Rough figures, taken from calculations and perturbed at random

ZB gallium monoarsenide, Te dopant on an As site adjacent to an As antisite on the Ga site (Te_{As}–As_{Ga}) | approximate HSE06 | E_bind ((As_{Ga}–Te_{As})^1+ formed from As_{Ga}^0 + Te_{As}^1+, isolated defects minus complex) 0.37 eV
diamond cubic Si in Fd-3m, Au on Si's site next to Te on Si's site | approximate HSE06 | E_bind (neutral pair from neutral constituents, isolated defects minus complex) 2.09 eV
monoclinic zirconium(IV) oxide in #14, Nb dopant on a Zr site adjacent to a Cl dopant on an O site (Nb_{Zr}–Cl_{O}) | approximate HSE06 | E_bind ((Cl_{O}–Nb_{Zr})^2- formed from Cl_{O}^1- + Nb_{Zr}^1-, isolated defects minus complex) 0.33 eV
HfZrO4 in Pc, Sc on Hf's site next to Ta on Hf's site, an ordered alloy | approximate HSE06 | E_bind ((Sc_{Hf}–Ta_{Hf})^1+ formed from Sc_{Hf}^0 + Ta_{Hf}^1+, isolated defects minus complex) -0.2 eV
rhombohedral LaAlO3 in R-3c, Hf on Al's site next to a vacancy of Al | approximate HSE06 | E_bind ((Hf_{Al}–V_{Al})^2- formed from Hf_{Al}^1+ + V_{Al}^3-, isolated defects minus complex) 0.06 eV
rutile titanium(IV) oxide, Nb dopant on a Ti site adjacent to a Mg dopant on a Ti site (Nb_{Ti}–Mg_{Ti}) | approximate HSE06 (remark: sensitive to the host's soft mode) | E_bind (Fermi energy at mid-gap, isolated defects minus complex) -0.14 eV
ferroelectric orthorhombic hafnium(IV) oxide, O interstitial adjacent to a Si dopant on a Hf site (O_{i}–Si_{Hf}) | approximate HSE06 | E_bind (neutral pair from neutral constituents, isolated defects minus complex) 0.95 eV
A-lanthanum sesquioxide, H interstitial adjacent to a Si dopant on a La site (H_{i}–Si_{La}) | approximate HSE06 | E_bind ((Si_{La}–H_{i})^2- formed from Si_{La}^1- + H_{i}^1-, isolated defects minus complex) 0.01 eV
wurtzite aluminium nitride in #186, N vacancy adjacent to a Hf dopant on an Al site (V_{N}–Hf_{Al}) | approximate HSE06 | E_bind (neutral pair from neutral constituents, isolated defects minus complex) 2.74 eV
monoclinic gallium sesquioxide, Ga vacancy adjacent to a Si dopant on a Ga site (V_{Ga}–Si_{Ga}) | approximate HSE06 (remark: Si_Ga–v_Ga(+2) can rearrange into a lower defect; the host may rearrange around Si_Ga–v_Ga(+2); Si_Ga–v_Ga can rearrange into a lower defect; v_Ga(+1) can rearrange into a lower defect; the host may rearrange around v_Ga(+1); v_Ga can rearrange into a lower defect) | E_bind ((Si_{Ga}–V_{Ga})^2+ formed from Si_{Ga}^1+ + V_{Ga}^1+, isolated defects minus complex) -0.55 eV
4H-carborundum, N dopant on a C site adjacent to a Cl dopant on a C site (N_{C}–Cl_{C}) | approximate HSE06 (remark: Cl_C–N_C(+4) may not be converged) | E_bind ((Cl_{C}–N_{C})^4+ formed from Cl_{C}^3+ + N_{C}^1+, isolated defects minus complex) -1.31 eV
diamond-cubic germanium, O interstitial adjacent to a substitutional P dopant (O_{i}–P_{Ge}) | approximate HSE06 | E_bind ((P_{Ge}–O_{i})^1+ formed from P_{Ge}^1+ + O_{i}^0, isolated defects minus complex) 0.39 eV
wurtzite GaN in P63mc, Sc on Ga's site next to interstitial F | approximate HSE06 (remark: Sc_Ga–F_i can rearrange into a lower defect; F_i can rearrange into a lower defect) | E_bind (Fermi energy at the conduction band edge, isolated defects minus complex) 0.88 eV
tetragonal germanium(IV) oxide, Ge vacancy adjacent to a Si dopant on a Ge site (V_{Ge}–Si_{Ge}) | approximate HSE06 (remark: Si_Ge–v_Ge can rearrange into a lower defect; v_Ge can rearrange into a lower defect) | E_bind (Fermi energy at mid-gap, isolated defects minus complex) 0.28 eV
ZB indium monophosphide, P antisite on the In site adjacent to a N dopant on a P site (P_{In}–N_{P}) | approximate HSE06 | E_bind ((N_{P}–P_{In})^2+ formed from N_{P}^0 + P_{In}^2+, isolated defects minus complex) 0.36 eV
beta-trisilicon tetranitride, H interstitial adjacent to the H interstitial (H_{i}–H_{i}) | approximate HSE06 | E_bind (Fermi energy at the valence band edge, isolated defects minus complex) -0.92 eV
α-quartz silicon(IV) oxide, Cu interstitial adjacent to a Hf dopant on a Si site (Cu_{i}–Hf_{Si}) | approximate HSE06 (remark: the host may rearrange around Hf_Si–Cu_i(-1); the host may rearrange around Cu_i(-1)) | E_bind (Fermi energy at the conduction band edge, isolated defects minus complex) 0.84 eV